a-CoTaB (atomic ratio Co:Ta:B = 85:5:10) by ML-r2SCAN meta-GGA (remark: a learned potential made the glass) → dens. 9.39 g cm⁻³
Ti7S8WC16(-112) surface (space group P-1) by ML-r2SCAN meta-GGA → workfunction 4.84 eV
KTa0.25Nb0.75O3/SrHfO3 on CaZrO3(001) by an ML model of a dielectric-dependent hybrid + SOC (remark: this method failed a lab check) → valence band discontinuity ΔE_v (positive if higher in the first layer) 0.45 eV
non-crystalline SbTe (atomic ratio Sb:Te = 15:85) by ML-r2SCAN+rVV10 (remark: a learned potential made the glass) → E 20.1 GPa
Ag2GaAlSe4(10-12) surface (space group P-3m1) by ML-r2SCAN meta-GGA → E_surf 0.20 J/m²
Y8RuZn2 (space group C2/m) by ML-r2SCAN meta-GGA → ΔE_f -0.21 eV/atom
Sc6NiRu (space group I4/mmm) by ML-r2SCAN meta-GGA → ω_p 2.40 eV
gallium vanadate (space group P3_121) by ML-r2SCAN and HSE06 → ε_s 6.13
In2AsP(110)/Co interface by ML-r2SCAN meta-GGA → γ_int 1.52 J/m²
Ge(110)/VIr interface by ML-r2SCAN with HSE06 band edges (remark: this method failed a lab check) → n-type Schottky barrier height 0.57 eV
AgMo on top of a-ZrO2 by ML-r2SCAN meta-GGA (remark: a learned potential made the glass; this method failed a lab check) → effective workfunction Φ_eff 3.94 eV
Zn5O4F2 (space group Pnnm), interstitial F by ML-r2SCAN with HSE06 band edges (remark: further charges may be stable) → acceptor ionization energy (0/-) 1.02 eV